amorphous Hf0.46Zr0.26Al0.16Ba0.12O1.035N0.51 by ML-r²SCAN (remark: a learned potential made the glass) -> static relative permittivity εr 19.7
amorphous Ba76Mo24 oxide by ML-r²SCAN (remark: a learned potential made the glass) -> static relative permittivity εr 14.8
amorphous S46Bi29Zn25 oxide by ML-r²SCAN (remark: a learned potential made the glass) -> static relative permittivity εr 12.9
amorphous Ge31Te45Sb24 by ML-r²SCAN (remark: a learned potential made the glass) -> static relative permittivity εr 40.5
amorphous B0.84Si0.16O0.694N0.591 by ML-r²SCAN (remark: a learned potential made the glass) -> static relative permittivity εr 4.53
amorphous As32P17Te51 by ML-r²SCAN (remark: a learned potential made the glass) -> static relative permittivity εr 25.5
amorphous B0.53Al0.47O1.286N0.143 by ML-r²SCAN (remark: a learned potential made the glass) -> static relative permittivity εr 6.02
amorphous As52S48 by ML-r²SCAN (remark: a learned potential made the glass) -> static relative permittivity εr 9.8